Rough figures, taken from calculations and perturbed at random

1. zinc-blende ZnSe, Al on Zn's site next to a vacancy of Se: approximate HSE06 thermodynamic charge transition level (+3/+1) from the valence band 0.58 eV
2. beta-Si3N4, complex of the B_Si substitutional defect and a single P atom replacing Si at nearest-neighbour separation: approximate HSE06 (remark: some electrons of B_Si–P_Si(-4) may be the host's own; B_Si–P_Si(-4) may not be converged; some electrons of P_Si(-3) may be the host's own) binding energy when E_F lies at the conduction band's bottom -1.47 eV
3. zinc-blende GaSb (F-43m), Te-on-Sb substitution directly beside the Sb monovacancy: approximate HSE06 (remark: the host may rearrange around Te_Sb–v_Sb(+2); Te_Sb–v_Sb(0) can rearrange into a lower defect; the host may rearrange around Te_Sb–v_Sb(0); Te_Sb–v_Sb can rearrange into a lower defect) +2/0 ionization level above the VBM 0.16 eV
4. zinc-blende GaP (F-43m), first-neighbour pair formed by Mg at a site normally held by Ga and one Mg atom in place of a host Ga atom: approximate HSE06 binding energy at E_F = the conduction band's bottom -0.39 eV
5. HfO2 (Pca21), magnesium at a hafnium site beside a C_O substitution: approximate HSE06 (remark: C_O–Mg_Hf(-2) has rearranged away from the named sites; the host may rearrange around C_O–Mg_Hf(-2)) -1/-2 ionization level above the VBM 3.69 eV
6. HfZrO4 (Pc), Y occupying one Hf site as a nearest neighbour of N at a site normally held by O, an ordered alloy: approximate HSE06 fixed-charge binding energy for N_O(+3) + Y_Hf(-1) → N_O–Y_Hf(+2) 0.78 eV
7. α-quartz SiO2, one H atom in an interstitial position as a nearest neighbour of the O monovacancy: approximate HSE06 binding energy of the pair in charge state +1 0.9 eV
8. α-Al2O3, Y_Al substitution beside La in place of one Al atom: approximate HSE06 ε(+1/0) − E_V 1.02 eV
9. MgO (Fm-3m), 1NN complex of the B-on-Mg substitution with a vacancy on the Mg sublattice: approximate HSE06 reaction energy gain for B_Mg(+1) + v_Mg(-2) → B_Mg–v_Mg(-1) 2.03 eV
10. WSe2 (P63/mmc), interstitial Sb atoms, q = 0, bulk 2H, unpaired electrons: 1: approximate HSE06 (remark: r2SCAN's barrier changed by -0.13 eV from the smaller supercell to the larger, so it may not be converged in the cell's size) long-range migration barrier (within the (0 0 1) plane) 0.26 eV
11. 4H-SiC, interstitial O and the Si-on-C substitution on neighbouring sites: approximate HSE06 (remark: the host may rearrange around Si_C–O_i(+4); Si_C–O_i(+4) may not be converged) complex binding energy, Si_C(+1) + O_i(+1) + 2 h⁺ → Si_C–O_i(+4) 3.14 eV
12. Cu2O, mobile interstitial B carrying total charge +1, cuprite: approximate r2SCAN (remark: The r2SCAN search in the smaller supercell gave a path whose top lies 0.4 eV above this path's highest saddle in that same cell; At the lowest form or the saddle a carrier is only weakly bound, and spreads over much of the supercell; The lowest form's or the saddle's largest moves, in the smaller cell and then in HSE06, add up to over 0.8 Å, so HSE06's value is less sure) migration energy (in all three dimensions) 0.85 eV
13. anatase TiO2, complex of one Al atom in place of a host Ti atom and the H interstitial at nearest-neighbour separation: approximate HSE06 +1/0 level, VBM-referenced 0.02 eV
14. germanium, S_Ge-Si_Ge complex: approximate HSE06 +2/+1 transition level relative to the CBM (downward) 0.69 eV
15. cubic Y2O3, nearest-neighbor pair of an O_i interstitial and an O interstitial: approximate HSE06 (remark: O_i–O_i(-4) is lower with its parts further apart) thermodynamic -2/-4 level above the valence band 2.94 eV
16. hexagonal La2O3 (P-3m1), N_O-Zr_La pair: approximate HSE06 (remark: a level of Zr_La(0) may be missing) neutral binding energy 3.59 eV
17. crystalline InGaZnO4, with Ga and Zn ordered in rows, nearest-neighbour pair of Sn on the Ga sublattice and Li substituting for Zn: approximate HSE06 reaction energy gain for Li_Zn(+1) + Sn_Ga(+1) → Li_Zn–Sn_Ga(+2) -0.15 eV
18. zinc-blende GaAs, N on the As sublattice adjacent to the O-on-As substitution: approximate HSE06 (remark: the host may rearrange around N_As–O_As(-1); the host may rearrange around O_As(-1)) binding energy (Fermi level at the conduction band's bottom) 0.53 eV
19. bixbyite In2O3, Zr-on-In substitution immediately neighbouring a single O vacancy: approximate HSE06 +2/+1 charge-state transition energy above the VBM 2.14 eV
20. cubic Sc2O3 (Ia-3), Sc vacancy: approximate HSE06 ε(0/-3) above the valence band maximum 1.97 eV
21. monoclinic ZrO2, F_i carrying total charge -1: approximate r2SCAN (remark: The lowest form's or the saddle's largest moves, in the smaller cell and then in HSE06, add up to over 0.8 Å, so HSE06's value is less sure) migration barrier (within the (1 0 0) plane) 1.02 eV
22. Ta (Im-3m), Ni(Ta) diffusing via V(Ta), bcc: approximate r2SCAN kinetic barrier to long-range diffusion (in all three dimensions) 1.25 eV
23. wurtzite ZnO (P63mc), substitutional F on the O sublattice next to N on the O site: approximate HSE06 (remark: F_O–N_O(+5) has rearranged away from the named sites; F_O–N_O(+5) may not be converged) thermodynamic charge transition level (+5/+1) from the valence band 0.08 eV
24. wurtzite GaN, complex of Ca substituting for Ga and a Li interstitial: approximate HSE06 binding energy at E_F = mid-gap 0.27 eV